amorphous Ag<sub>25</sub>Se<sub>24</sub>Te<sub>51</sub> was studied in ML-r²SCAN+rVV10 (remark: a learned potential made the glass), where its density ρ equals 6.49 g/cm3.
Within ML-r²SCAN+rVV10, amorphous Sn<sub>0.51</sub>La<sub>0.49</sub>O<sub>1.755</sub> (remark: a learned potential made the glass) is found to have a density ρ of 6.36 g/cm3.
Within ML-r²SCAN+rVV10, amorphous Zn50Sn41Ag9 oxide (remark: a learned potential made the glass) is found to have a density ρ of 6.34 g/cm3.
amorphous Si50Hf50 oxide was studied in ML-r²SCAN+rVV10 (remark: a learned potential made the glass), where its density ρ equals 5.55 g/cm3.
Within ML-r²SCAN+rVV10, amorphous Zn<sub>0.84</sub>Si<sub>0.16</sub>O<sub>1.16</sub> (remark: a learned potential made the glass) is found to have a density ρ of 4.90 g/cm3.
Within ML-r2SCAN meta-GGA, amorphous B<sub>12</sub>Co<sub>63</sub>Fe<sub>13</sub>Ta<sub>12</sub> (remark: a learned potential made the glass) is found to have a density ρ of 10.05 g/cm3.
amorphous Si<sub>0.62</sub>P<sub>0.38</sub>O<sub>2.19</sub> was studied in ML-r²SCAN+rVV10 (remark: a learned potential made the glass), where its density ρ equals 2.35 g/cm3.
amorphous Ge<sub>42</sub>La<sub>28</sub>Sb<sub>9</sub>Se<sub>21</sub> was studied in ML-r²SCAN+rVV10 (remark: a learned potential made the glass), where its density ρ equals 5.85 g/cm3.
Within ML-r2SCAN meta-GGA, amorphous B<sub>20</sub>W<sub>9</sub>Zr<sub>71</sub> (remark: a learned potential made the glass) is found to have a density ρ of 7.25 g/cm3.
amorphous Hf40Ti32Al28 oxide was studied in ML-r²SCAN+rVV10 (remark: a learned potential made the glass), where its density ρ equals 6.27 g/cm3.
amorphous P<sub>0.51</sub>Al<sub>0.49</sub>O<sub>2.01</sub> was studied in ML-r²SCAN+rVV10 (remark: a learned potential made the glass), where its density ρ equals 2.56 g/cm3.
Within ML-r²SCAN+rVV10, amorphous Hf<sub>0.61</sub>W<sub>0.39</sub>O<sub>2.39</sub> (remark: a learned potential made the glass) is found to have a density ρ of 7.48 g/cm3.